| formula | symmetry | theory | speed of longitudinal sound waves [km/s] |
|---|---|---|---|
| Y3HfGa3 | C2/m, no. 12 | ML-r²SCAN | 4.57 |